ML estimates for possibly hypothetical materials (not first-principles results):

With ML-hybrid DFT (HSE06), we obtain for KRbZnSnTe₄ in C2 a predicted band-gap energy of 1.58 eV.

Calculations on C₅H₁₁GdO₈ in P2₁/m with ML-hybrid DFT (HSE06) yield a predicted band-gap energy of 6.99 eV.

With ML-hybrid DFT (HSE06), we obtain for Ra2PO2N2H in Pnma a predicted band-gap energy of 4.36 eV.

With ML-hybrid DFT (HSE06), we obtain for C12H15Cl3NO5Ru in P21 a predicted band-gap energy of 2.89 eV.

With ML-hybrid DFT (HSE06), we obtain for CaBi₂S₄ in Cmcm a predicted band-gap energy of 1.57 eV.

With ML-hybrid DFT (HSE06), we obtain for Cs2MnSe2 in P21 a predicted band-gap energy of 2.99 eV.

Calculations on Au3Ga2Si3S6 in I-43m with ML-hybrid DFT (HSE06) yield a predicted band-gap energy of 0.74 eV.

With ML-GW (G₀W₀@r2SCAN), we obtain for NiSb₂O₆ in P4₂/mnm a predicted band-gap energy of 2.48 eV.

Calculations on CsAg₂AuTe₂ in C2/m with ML-GW (G₀W₀@r2SCAN) yield a predicted band-gap energy of 1.67 eV.

Calculations on Ba₂BiNpO₆ in Fm-3m with ML-hybrid DFT (HSE06) yield a predicted band-gap energy of 2.73 eV.

With ML-hybrid DFT (HSE06), we obtain for Ra₇MgTi₈O₂₄ in P1 a predicted band-gap energy of 3.86 eV.

With ML-hybrid DFT (HSE06), we obtain for Ce₃O₃(O₂)₂ in I4/mmm a predicted band-gap energy of 0.50 eV.

With ML-HSEsol, we obtain for RbKNaTlF₆ in P-1 a predicted band-gap energy of 5.72 eV.

Calculations on C₄H₄CuO₆ in P2₁2₁2 with ML-evGW0 yield a predicted band-gap energy of 4.77 eV.

With an ML model of an optimally tuned hybrid with spin-orbit coupling, we obtain for C₁₂H₁₇NO₂S₄ in P-1 a predicted band-gap energy of 4.43 eV.

Calculations on Li₂MgGe in F-43m with ML-hybrid DFT (HSE06) yield a predicted band-gap energy of 0.45 eV.